According to ML-r²SCAN+rVV10 shifted to the HSE06 gap, C6H18MgHgN4S5Sb2 (space group No. 2) has an α_direct at λ = 589 nm of 0.0 per μm.
According to ML-DFT-r2SCAN, HgZnS2 (space group No. 31) has an unsigned hydrostatic piezo coefficient dh of 0.89 pC/N.
According to ML-DFT-r2SCAN, Mn2PdSb3 (space group No. 115) has a minimum principal-axis bare plasma energy ħω_p,min of 3.47 eV.
At the ML-DFT-r2SCAN level, A-type cerium(III) oxide (temperature: 300 K) shows a frequency at 50% cumulative lattice thermal conductivity of 69.3 cm⁻¹.
At the ML-DFT-r2SCAN level, CdGeAsP (space group I212121) shows a maximum TSM electromechanical coupling k² of 0.2 %.
According to ML-DFT-r2SCAN, Sc3NiIr2Zn2Al (space group No. 38) has an interband part of Im ε(ω) at a photon energy of 3 eV of 13.9.
According to ML-r²SCAN+rVV10 with HSE06 band edges, an Al-for-Ge substitution (Al_Ge) in Ge2Se3S (space group No. 3) (under the most favorable growth conditions for the defect) (remark: further charges may be stable) has a ΔEf(q = -1) with the Fermi energy at the VBM of 1.55 eV.
At the ML-DFT-r2SCAN level, Sr2MgSi2 (space group C2/m) shows a mean atomic volume of 26.7 A^3/atom.
According to ML-DFT-r2SCAN, ZrCoZn (space group No. 63) has an interband part of Im ε(ω) at a photon energy of 2 eV of 21.9.
At the ML-DFT-r2SCAN level, MnAg8Sb3P21Ru7 (space group No. 6) shows a bulk resistivity × electron mean free path of 74 ×10⁻¹⁶ Ω m².
At the ML-r²SCAN+rVV10 level, InCuAgTe2 (space group No. 123) shows an electrical resistivity times electron mean free path (ρ·λ) for transport along the best axis of 18.9 ×10⁻¹⁶ Ω m².
According to ML-DFT-r2SCAN, TiNbIrPt (space group No. 47) has a C66 of 135.2 GPa.
At the ML-DFT-r2SCAN level, Al5As3Se3 (space group Pmm2) shows a m_pol (holes) of 1.31 m₀.
At the ML-r²SCAN+rVV10 level, orthorhombic PbO (100) on top of monoclinic Ba2ZnO3 (010) shows an interface dipole potential of 0.79 eV.
According to ML-r²SCAN shifted to the HSE06 gap, Tb2MoWN6 (space group No. 9) has a direct optical absorption onset E_onset at 1 μm⁻¹ of 2.89 eV.
According to ML-r²SCAN+rVV10 and r²SCAN, hafnium triselenide (space group No. 63) has an IR intensity of the most intense mode of 283 km/mol.
According to ML-DFT-r2SCAN, Y2Tl2V3W (space group No. 10) has an unscreened intraband plasma energy of 2.33 eV.
At the ML-DFT-r2SCAN level, Hf8In7Ga (space group No. 123) shows a lowest plasmon energy of 14.3 eV.
According to ML-r²SCAN shifted to the HSE06 gap, SrMnGePbO6 (space group P-1) has a predicted excess of the optical onset over the energy gap of 0.222 eV.
According to ML-DFT-HSE06, HfGe2O6 (space group No. 15) has a mass density of 5.50 g cm⁻³.
According to ML-DFT-r2SCAN, Fe3Ru2Ge3 (space group P63/mcm) has a magnitude of the spin polarisation of the Fermi-level density of states of 2.0 %.
At the ML-DFT-r2SCAN level, SrRu3Cu2 (space group No. 191) shows an absorptive part ε2 of the interband dielectric function averaged from 800 to 2500 nm of 48.6.
According to ML-DFT-HSE06, HfSi2Ge2O10 (space group No. 92) has an electronic dipole polarizability of 17.8 Å³ per formula unit.
At the ML-DFT-r2SCAN level, Cu3Ge2Pd3Se15 (space group Fmm2) shows an interband part of Im ε(ω) at a photon energy of 0.5 eV of 23.7.
According to ML-DFT-r2SCAN, Ba2O2(CBr2) (space group P-3m1) (at 300 K) has a heat-capacity-weighted anharmonic linewidth (% of frequency) of 3.36.
At the ML-r²SCAN+U level, Ti4P2O9 (space group No. 9) shows a vibrational contribution to the free energy at 298 K of 56 meV per atom.
According to ML-r²SCAN+rVV10 with HSE06 band edges, a C-for-P substitution (C_P) in Ba2SrAl2P4 (space group No. 12) (under the most favorable growth conditions for the defect) (remark: further charges may be stable) has a ΔEf(q = -1) with the Fermi energy at the VBM of 2.53 eV.
At the ML-DFT-r2SCAN level, Li8Nd6YBi7 (space group No. 1) shows a vm of 2.27 km/s.
At the ML-r²SCAN+SOC level, monoclinic MoGd2O6 shows a conduction-band spin-splitting constant α of 0.0000 eV Å.
At the ML-DFT-r2SCAN level, Ti5Mn4Ga (space group No. 123) shows an ωp,max of 4.02 eV.
At the ML-r²SCAN+U level, ZnTiTa2O8 (space group No. 3) (temperature: 300 K) shows a median speed of heat-carrying phonons of 2.76 km/s.
According to ML-DFT-r2SCAN, Zn4MnO4S (space group No. 44) has a predicted minimum direct energy gap of 0.83 eV.